ordered CdSe0.25S0.75 (space group Pmn21), interstitial Fe atom by an ML model of the study of a defect (r²SCAN, against HSE06's band edges) (remark: further charges may be stable) => E_form (mid-gap Fermi level, growth conditions favoring the defect) 1.2 eV
Pmc21 InGaN2(100) [wurtzite (11-20)] on R-3 NiTiO3(0001) by ML-r²SCAN+rVV10 (remark: this method failed a lab check) => W_sep 2.0 J/m2
Zn3BeTe4 (space group I-42m) by ML-r²SCAN => electronic contribution to the dielectric constant 7.5
ZnHg2Ag2 (space group P-3m1) by ML-r²SCAN => shear modulus μ 14 GPa
β-Al1.25In0.5Ga0.25O3/β-(In0.125Ga0.875)2O3, coherently strained to (001)-oriented β-Al0.75In0.25GaO3 by an ML model of a dielectric-dependent hybrid with spin–orbit coupling (remark: this method failed a lab check) => conduction band step from β-Al1.25In0.5Ga0.25O3 to β-In0.25Ga1.75O3 -0.6 eV
TiRu(111) with a Ca3BiN(110) overlayer by ML-r²SCAN+rVV10 (remark: this method failed a lab check) => W_sep 2.4 J/m2
Cd2Yb10Ge3Se20 (space group P3) by ML-r²SCAN+rVV10 => predicted band-gap energy 0.0 eV
Fe2BeSi (space group I4/mmm), (100) surface by an ML model of the study of adsorption in HSE06+D4 (starting from r²SCAN's structures) => adsorption energy E_ads of OH calculated using HSE06 with the D4 dispersion correction -1.1 eV
Mn7Th7SiSe23 (space group P1) by ML-r²SCAN and r²SCAN+rVV10 => static k value 21
CaCdMg30O32 (space group P4/mmm), paired Cd-on-Mg and Mg-on-Cd antisites, charge: 0 by ML-r²SCAN => E_f (close antisite pair) -0.2 eV
Hf4AgS2 (space group Cmcm) by ML-r²SCAN => bulk modulus B_0 138 GPa
NiAg2F4 (space group Pbam) by ML-HSE => predicted band-gap energy 2.7 eV